Machine-learning estimates, not calculations

AlN (aluminium nitride), Mn substitutional on Al complexed with interstitial vanadium by ML-HSE06 hybrid DFT (remark: shallow levels aren't counted) => (+1/0) CTL above the VBM 3.33 eV
monoclinic HfO2 in P21/c, Si on O's site next to interstitial Cu by ML-HSE06 hybrid DFT (remark: shallow levels aren't counted) => (0/-1) CTL above the VBM 3.13 eV
monoclinic zirconium oxide in P2_1/c, Ga substitutional on O complexed with a Sr substitutional on Zr by ML-estimated HSE06 hybrid DFT (remark: shallow levels aren't counted) => (+3/+1) CTL above the VBM 2.5 eV
beta-gallia in C2/m, Ti substitutional on Ga complexed with a native Ga interstitial by ML-HSE06 hybrid DFT (remark: shallow levels aren't counted) => (+4/+3) CTL above the VBM 2.2 eV
4H-carborundum, N substitutional on C complexed with a Sb substitutional on C by estimated HSE06 hybrid DFT (remark: shallow levels aren't counted) => (+2/+1) CTL above the VBM 2.72 eV
GaAs (gallium(III) arsenide), Li substitutional on Ga complexed with a Li substitutional on Ga by ML-estimated HSE06 hybrid DFT (remark: shallow levels aren't counted) => (-1/-2) CTL above the VBM 0.47 eV
bixbyite indium sesquioxide in Ia-3, Li substitutional on In complexed with a P substitutional on O by surrogate HSE06 hybrid DFT (remark: shallow levels aren't counted) => (+4/+3) CTL above the VBM 1.45 eV
MgO in Fm-3m, Nb on Mg's site next to a vacancy of O by ML-HSE06 hybrid DFT (remark: shallow levels aren't counted) => (+2/+1) CTL above the VBM 3.44 eV
HfZrO4 in Pc, Sb on Hf's site next to Zr on Hf's site, an ordered alloy by estimated HSE06 hybrid DFT (remark: shallow levels aren't counted) => (+1/-1) CTL above the VBM 3.89 eV
GaN (gallium(III) nitride), Si substitutional on Ga complexed with interstitial Cl by ML-HSE06 hybrid DFT (remark: shallow levels aren't counted) => (+1/0) CTL above the VBM 2.13 eV
cubic yttrium(III) oxide in Ia-3, La substitutional on Y complexed with a Mn substitutional on Y by ML-predicted HSE06 hybrid DFT (remark: shallow levels aren't counted) => (+1/0) CTL above the VBM 1.72 eV
C in Fd-3m, Mg on C's site next to interstitial Ni by surrogate HSE06 hybrid DFT (remark: shallow levels aren't counted) => (+1/0) CTL above the VBM 1.57 eV